Neural-network predictions (not first-principles results)

ML-r2SCAN predicts that Gd12Y4O23 (space group Amm2, No. 38) has an enthalpy of formation of -3.68 eV atom⁻¹.
ML-HSE06 + spin-orbit coupling predicts that an InAs/In0.125Ga0.875As0.3125P0.6875 heterostructure, (001) orientation, at the in-plane lattice constant of In0.4375Al0.5625As (remark: this method failed a lab check) has a valence band step from In0.125Ga0.875As0.3125P0.6875 to InAs of 0.22 eV.